Estimates, from a fitted model

ML-estimated melting point T_m [kelvin]
Br3OV = 390
Na3Yb3PrI6Cl9 = 880
Ca6Ni23 = 1400
TeIBr = 520
Al4Ir = 1500
Cr3B (space group Pm-3n) = 2100
Cu3C (space group No. 223) = 1200
F3OP = 300
K6LaTe3Cl21 = 790
In4PbTe3 (space group No. 140) = 800
Ba2GeO4 = 1900
Ba3Zn3Mo2O12 = 1600
TiH2Sn (space group No. 70) = 990
SrBrCl = 1000
Na8GePbO8 = 1100
K3LaCl6 (space group Fm-3m) = 970
ScB = 2200
Rb3CeBr6 = 940
PdLa2F8 = 1300
Dy26Ni8Co9 (space group No. 127) = 1000
Fe6HgAl5 (space group No. 65) = 1400
BiGaBr6 = 540
CuSb(PTe3)2 = 680
AgIO2F2 = 520